Estimates for ideal, clean interfaces

Formula  Theory  Remark  Interfacial work of separation [J m-2]
ZnSnF₆(011̄2) covered by Pd₃S(110)  ML-predicted r²SCAN+rVV10  this method failed a lab check: work of separation  0.48